Neural-network predictions for real and hypothetical materials

When SnTaPuO6 [P-31c] is calculated with ML-r2SCAN+U, the ΔE to next VB (same spin) is 0.003 eV.
When SrMnF6 [R-3] is calculated with ML-r2SCAN+U, the ΔE to next VB (same spin) is 0.002 eV.
When CrH2F2 [C2/m, monoclinic] is calculated with ML-r2SCAN+U+rVV10, the ΔE to next VB (same spin) is 0.021 eV.
We ran ML-r2SCAN+U+rVV10 on Mn3GeCl8 [R-3m] and found that its ΔE to next VB (same spin) is 0.077 eV.
When Cu2MnSnSeS3 [Cm] is calculated with ML-r²SCAN, the ΔE to next VB (same spin) is 0.017 eV.
When Tl3Ce2BiSe6 [C2/m, monoclinic] is calculated with ML-r2SCAN+rVV10, the ΔE to next VB (same spin) is 0.432 eV.
When MnV2Br6 [C2/m, monoclinic] is calculated with ML-r2SCAN+U+rVV10, the ΔE to next VB (same spin) is 0.004 eV.
When FeSc2Al2O6N [P6_3mc, hexagonal] is calculated with ML-r2SCAN+U, the ΔE to next VB (same spin) is 0.002 eV.
We ran ML-r2SCAN+U on Li2Co3F8 [C2/m, monoclinic] and found that its ΔE to next VB (same spin) is 0.019 eV.
When Cs2RuBr2Cl4 [Fmmm, orthorhombic] is calculated with ML-r2SCAN+rVV10, the ΔE to next VB (same spin) is 0.451 eV.
When Cs6Ce9Hf4Zn3N4O38 [Pm, monoclinic] is calculated with ML-r²SCAN, the ΔE to next VB (same spin) is 0.037 eV.
We ran ML-r2SCAN+U on MgVCr2BrCl9 [P3, trigonal] and found that its ΔE to next VB (same spin) is 0.010 eV.
We ran ML-r2SCAN+U on Li2MoO3 [C2/m, monoclinic] and found that its ΔE to next VB (same spin) is 0.035 eV.
We ran ML-r2SCAN+U on Ba2SrHfMo2O9 [P-3m1, trigonal] and found that its ΔE to next VB (same spin) is 0.008 eV.
When AgCrGeTe3 [P21/m] is calculated with ML-r2SCAN+rVV10, the ΔE to next VB (same spin) is 0.119 eV.
When Cu2O(PO4) [Pnnm, orthorhombic] is calculated with ML-r²SCAN, the ΔE to next VB (same spin) is 0.003 eV.
When Mg7MnO8 [Fm-3m, cubic] is calculated with ML-r2SCAN+U, the ΔE to next VB (same spin) is 0.018 eV.
When Cd2FeF6 [P-3m1, trigonal] is calculated with ML-r2SCAN+rVV10, the ΔE to next VB (same spin) is 1.691 eV.
We ran ML-r2SCAN+U on Cu3Al2Si3O12 [Ia-3d, cubic] and found that its ΔE to next VB (same spin) is 0.000 eV.
When Sr2Cr2O7 [P-1, triclinic] is calculated with ML-r2SCAN+U, the ΔE to next VB (same spin) is 0.010 eV.
When SrIrPdF8 [Cmc21] is calculated with ML-r²SCAN, the ΔE to next VB (same spin) is 0.008 eV.
When In2PuCl4F2 [C2/m] is calculated with ML-r2SCAN+rVV10, the ΔE to next VB (same spin) is 0.190 eV.
When RbPtIrF6 [Imma] is calculated with ML-r2SCAN+U, the ΔE to next VB (same spin) is 0.092 eV.
When CuCdRuO4 [Cm, monoclinic] is calculated with ML-r²SCAN, the ΔE to next VB (same spin) is 0.167 eV.
When LiCuMn2O6 [Cm, monoclinic] is calculated with ML-r²SCAN, the ΔE to next VB (same spin) is 0.218 eV.
We ran ML-r²SCAN on Cu3TiNb3O11 [R-3c] and found that its ΔE to next VB (same spin) is 0.003 eV.
We ran ML-r²SCAN on BaCaCuF6 [Imma] and found that its ΔE to next VB (same spin) is 0.372 eV.
When CoHfTeO6 [P-31c, trigonal] is calculated with ML-r2SCAN+U, the ΔE to next VB (same spin) is 0.003 eV.
We ran ML-r2SCAN+U on BaIn2Co4Ge3O14 [P-1, triclinic] and found that its ΔE to next VB (same spin) is 0.009 eV.
When Ce3C2S8Br [C2/c] is calculated with ML-r²SCAN, the ΔE to next VB (same spin) is 0.000 eV.
When NiTi(AsS4)2 [R3, rhombohedral] is calculated with ML-r2SCAN+U, the ΔE to next VB (same spin) is 0.060 eV.
We ran ML-r²SCAN on CsSr2NpO5 [Immm, orthorhombic] and found that its ΔE to next VB (same spin) is 0.417 eV.